Machine-learning estimates, not calculations

{"formula": "cubic diamond (C)", "case": "substitutional O atom adjacent to a Co interstitial", "xc": "ML-predicted HSE06", "binding energy (positive if they attract) (Fermi level at mid-gap) [eV]": 2.46}
{"formula": "monoclinic HfO2", "sg": "P21/c", "case": "Sn on Hf's site next to interstitial Fe", "xc": "ML-estimated HSE06", "binding energy (positive if they attract) (Sn_Hf(-2) + Fe_i(0) → Sn_Hf–Fe_i(-2)) [eV]": 0.39}
{"formula": "InGaZnO4", "sg": "P2/m", "case": "Ag on Ga's site next to a vacancy of Zn, an ordered alloy", "xc": "surrogate HSE06", "binding energy (positive if they attract) (Fermi level at mid-gap) [eV]": 0.53}
{"formula": "HfZrO4", "sg": "Pc", "case": "interstitial Co next to interstitial Cu, an ordered alloy", "xc": "surrogate HSE06", "binding energy (positive if they attract) (Co_i(0) + Cu_i(-1) → Co_i–Cu_i(-1)) [eV]": 0.57}
{"formula": "sapphire (Al2O3)", "case": "Nb-for-Al substitution adjacent to a C interstitial", "xc": "surrogate HSE06", "binding energy (positive if they attract) (Nb_Al(0) + C_i(-2) → Nb_Al–C_i(-2)) [eV]": 1.74}
{"formula": "zinc-blende InP", "case": "B-for-In substitution adjacent to a Be-for-In substitution", "xc": "surrogate HSE06", "binding energy (positive if they attract) (Fermi level at the valence band's top) [eV]": -0.03}
{"formula": "zinc-blende GaP", "sg": "F-43m", "case": "Ni on Ga's site next to Zn on Ga's site", "xc": "ML-estimated HSE06", "binding energy (positive if they attract) (Ni_Ga(0) + Zn_Ga(-1) → Ni_Ga–Zn_Ga(-1)) [eV]": 0.08}
{"formula": "sinoite (Si2N2O)", "case": "Ni-for-Si substitution adjacent to a Ni interstitial", "xc": "ML-HSE06", "binding energy (positive if they attract) (Fermi level at the conduction band's bottom) [eV]": -0.3}
{"formula": "wurtzite AlN", "case": "Ti-for-Al substitution adjacent to a Cr interstitial", "xc": "ML-predicted HSE06", "binding energy (positive if they attract) (Ti_Al(+1) + Cr_i(+1) → Ti_Al–Cr_i(+2)) [eV]": -0.25}
{"formula": "diamond cubic Si", "case": "substitutional Cu atom adjacent to a substitutional S atom", "xc": "ML-HSE06", "binding energy (positive if they attract) (Fermi level at mid-gap) [eV]": 2.28}
{"formula": "low quartz (SiO2)", "case": "B-for-Si substitution adjacent to a Cu interstitial", "xc": "surrogate HSE06", "binding energy (positive if they attract) (B_Si(0) + Cu_i(+1) → B_Si–Cu_i(+1)) [eV]": 2.52}
{"formula": "rutile GeO2", "sg": "P4_2/mnm, #136", "case": "Ge vacancy adjacent to a Cu interstitial", "xc": "ML-predicted HSE06", "binding energy (positive if they attract) (Fermi level at the valence band's top) [eV]": 2.05}
{"formula": "bixbyite In2O3", "sg": "Ia-3, #206", "case": "Zn-for-In substitution adjacent to a Cu interstitial", "xc": "estimated HSE06", "binding energy (positive if they attract) (Zn_In(0) + Cu_i(+2) → Zn_In–Cu_i(+2)) [eV]": 1.5}
{"formula": "sphalerite (ZnS)", "case": "Be-for-Zn substitution adjacent to a N interstitial", "xc": "surrogate HSE06", "binding energy (positive if they attract) (Be_Zn(0) + N_i(+2) → Be_Zn–N_i(+2)) [eV]": 0.82}
{"formula": "CuAu-type InGaAs2", "case": "Be-for-In substitution adjacent to an Y-for-In substitution, ordered alloy", "xc": "ML-estimated HSE06", "binding energy (positive if they attract) (between neutral defects) [eV]": 0.08}
{"formula": "β-Si3N4", "sg": "P63/m", "case": "B on Si's site next to Lu on Si's site", "xc": "surrogate HSE06", "binding energy (positive if they attract) (between neutral defects) [eV]": 1.27}